Machine-learning estimates for known or invented materials (not simulated directly):

crystal & theory & remark & gate threshold voltage shift [V] \\
\hline
amorphous SiO2/HfO2 with an oxide layer of 50% La and 50% Nb & ML-r2SCAN & a learned potential made the glass; this method failed a lab check; the HfO2 is largely crystalline & -0.37 \\
amorphous SiO2/HfO2 with an oxide layer of 75% In and 25% Ti & ML-r2SCAN & a learned potential made the glass; this method failed a lab check; the HfO2 is largely crystalline & -0.11 \\
amorphous SiO$_{2}$/HfO$_{2}$ with a mixed-oxide dipole layer (50% Be, 50% Tm) & ML-r2SCAN & a learned potential made the glass; this method failed a lab check; the HfO2 is largely crystalline & -0.13 \\
stack with U oxide between amorphous SiO$_{2}$ and amorphous HfO$_{2}$ at a coverage of 10.9×10¹⁴ cations/cm² & ML-r2SCAN & a learned potential made the glass; this method failed a lab check; the HfO2 is largely crystalline & -0.26 \\